Machine-learning estimates, not calculations

Within ML-estimated HSE06, a nearest-neighbor Ta_Al–S_N pair in AlN is found to have a binding energy for S_N^+1 + Ta_Al^+1 ⇌ (S_N–Ta_Al)^+2 (isolated defects minus complex) of -0.36 eV. Within ML-HSE06, a nearest-neighbor Ca_Hf–As_Hf pair in ferroelectric orthorhombic HfO2 is found to have a binding energy for As_Hf^-1 + Ca_Hf^-2 ⇌ (As_Hf–Ca_Hf)^-3 (isolated defects minus complex) of 0.01 eV. A nearest-neighbor Fe_Si–B_Si pair in quartz (SiO2) (space group P3_221, #154) was studied in surrogate HSE06, where its binding energy for B_Si^0 + Fe_Si^+1 ⇌ (B_Si–Fe_Si)^+1 (isolated defects minus complex) equals 0.73 eV. A nearest-neighbor Zn_Ge–Ga_Si pair in zinc-blende Si0.5Ge0.5 (alloy in an ordered configuration) was studied in ML-estimated HSE06 (remark: shallow levels aren't counted), where its double acceptor level (-1/-2) above Ev equals 0.27 eV. A nearest-neighbor V_C–Si_C pair in 4H-SiC was studied in surrogate HSE06, where its binding energy for neutral pair from neutral constituents (isolated defects minus complex) equals 1.21 eV. A nearest-neighbor W_Al–Si_Al pair in α-Al2O3 was studied in estimated HSE06 (remark: shallow levels aren't counted), where its transition level (+4/+3) above Ev equals 2 eV. A nearest-neighbor V_B–Cd_B pair in BN (space group F-43m, #216) was studied in estimated HSE06 (remark: shallow levels aren't counted), where its acceptor level (0/-1) above Ev equals 1.85 eV. Within ML-HSE06, a nearest-neighbor Sn_Ge–Ag_Ge pair in Ge is found to have a binding energy for neutral pair from neutral constituents (isolated defects minus complex) of 0.17 eV.